Estimated by a model fitted to DFT

## alpha-aluminium oxide (R$\bar{3}$c, #167), Na-on-Al substitution next to a Hf-on-Al substitution
ML-estimated HSE06 results
binding energy (positive if they attract) (Fermi level at the valence band's top): -0.15 eV

## zinc-blende carborundum, vanadium-on-Si substitution next to a Sn-on-C substitution
ML-predicted HSE06 results
binding energy (positive if they attract) (Sn_C(0) + vanadium_Si(+1) → Sn_C–vanadium_Si(+1)): 1.24 eV

## monoclinic hafnium dioxide (P2$_{1}$/c, #14), Na-on-Hf substitution next to an In-on-Hf substitution
ML-predicted HSE06 results
binding energy (positive if they attract) (In_Hf(0) + Na_Hf(+1) → In_Hf–Na_Hf(+1)): 0.63 eV